Machine-learning estimates, not calculations

Crystal & Functional & Remark & Work of separation [J/m²] \\
\hline
orthorhombic Nb$_{3}$B$_{4}$(001) on a hexagonal NiAs(10$\bar{1}$1) substrate & surrogate r²SCAN+rVV10 & - & 4.21 \\
P4/mbm V3B2(201) on Pm-3m SrZrO3(100) & surrogate r²SCAN+rVV10 & this method failed a lab check: work of separation & 2.06 \\
tetragonal Hf$_{3}$Te$_{2}$(001) on a cubic CaS(100) substrate & surrogate r²SCAN+rVV10 & this method failed a lab check: work of separation & 0.33 \\
PbFCl-type CaHBr(001) on an orthorhombic InS(010) substrate & surrogate r²SCAN+rVV10 & - & 0.3 \\
face-centered cubic Ag(110) on a rhombohedral RbLuO$_{2}$(10$\bar{1}$4) substrate & surrogate r²SCAN+rVV10 & this method failed a lab check: work of separation & 0.63 \\
delafossite PtCoO$_{2}$(11$\bar{2}$0) on a hexagonal NbN(10$\bar{1}$0) substrate & surrogate r²SCAN+rVV10 & - & 2.02 \\
cubic ZnFe$_{2}$O$_{4}$(100) on a spinel ZnRh$_{2}$O$_{4}$(100) substrate & surrogate r²SCAN+rVV10 & - & 5.34 \\
body-centered tetragonal In(101) on a trigonal Ag$_{2}$F(10$\bar{1}$0) substrate & surrogate r²SCAN+rVV10 & - & 1.48 \\
α-Ta(100) on a β-TeO$_{3}$(11$\bar{2}$0) substrate & surrogate r²SCAN+rVV10 & this method failed a lab check: work of separation & 6.39 \\
cubic ScAs(100) on a perovskite YScO$_{3}$(001) substrate & surrogate r²SCAN+rVV10 & this method failed a lab check: work of separation & 1.35 \\
Cmcm ScGe(001) on R-3m Ge4As2Te7(0001) & surrogate r²SCAN+rVV10 & this method failed a lab check: work of separation & 0.92 \\
Bi(0001) on TiSi2(001) (C49 structure) & surrogate r²SCAN+rVV10 & this method has passed no lab check, and failed one on pairs that react & 0.76 \\
NaCl-type ThGe(100) on an orthorhombic Ba$_{2}$ZnAs$_{2}$(010) substrate & surrogate r²SCAN+rVV10 & this method failed a lab check: work of separation & 0.71 \\
tetragonal Ba$_{2}$Nb$_{5}$O$_{9}$(001) on a rhombohedral Ni$_{3}$S$_{2}$(10$\bar{1}$1) substrate & surrogate r²SCAN+rVV10 & - & 1.66 \\
R-3m GaGeTe(0001) on Fm-3m MgO(100) & surrogate r²SCAN+rVV10 & - & 0.29 \\
anti-ThCr2Si2-type Gd$_{2}$BiO$_{2}$(101) on a monoclinic Hf$_{2}$Te(001) substrate & surrogate r²SCAN+rVV10 & - & 1.19 \\
α-Al(100) on a cubic TbHg(111) substrate & surrogate r²SCAN+rVV10 & - & 2.16 \\
fcc Pt(100) on a rhombohedral CuRhO$_{2}$(01$\bar{1}$2) substrate & surrogate r²SCAN+rVV10 & this method failed a lab check: work of separation & 2.5 \\
bcc Mo(110) on a trigonal Sc$_{2}$C(10$\bar{1}$0) substrate & surrogate r²SCAN+rVV10 & - & 2.89 \\
Rh(001) on top of Ru-terminated RuSi(111) & surrogate r²SCAN+rVV10 & this method has passed no lab check, and failed one on pairs that react & 4.11 \\
CrB-type TaB(010) on an AuCu3-type TmIn$_{3}$(110) substrate & surrogate r²SCAN+rVV10 & - & 3.49 \\
hexagonal BaAg$_{5}$(0001) on a hexagonal Tc(0001) substrate & surrogate r²SCAN+rVV10 & - & 2.62 \\
orthorhombic W2C(101) grown on cubic Rb2PtCl6(111) & surrogate r²SCAN+rVV10 & this method failed a lab check: work of separation & 1.65 \\
R-3m RbTbS2(10-14) on P42/mnm SnO2(100) & surrogate r²SCAN+rVV10 & - & 0.61 \\
Fm-3m SrO(100) on P4/nmm PbClF(001) & surrogate r²SCAN+rVV10 & - & 0.33 \\
tetragonal WO$_{3}$(001) on a half-Heusler NbFeSb(100) substrate & surrogate r²SCAN+rVV10 & - & 1.3 \\
Td-WTe$_{2}$(001) on a fcc Pd(110) substrate & surrogate r²SCAN+rVV10 & - & 1.62 \\
orthorhombic ZrPtGe(101) on a D03 Fe$_{3}$Al(111) substrate & surrogate r²SCAN+rVV10 & - & 3.53 \\
Fm-3m BaO(100) on F-43m InAs(100) & surrogate r²SCAN+rVV10 & - & 0.71 \\
P-421m BaTe3(101) on R-3m RbPrSe2(0001) & surrogate r²SCAN+rVV10 & - & 0.51 \\
hexagonal Ti(10$\bar{1}$1) on a hexagonal Hf(10$\bar{1}$0) substrate & surrogate r²SCAN+rVV10 & - & 3.99 \\
Ba(110) on top of layered boron nitride-structured BN(0001) & surrogate r²SCAN+rVV10 & this method failed its lab check & 0.2 \\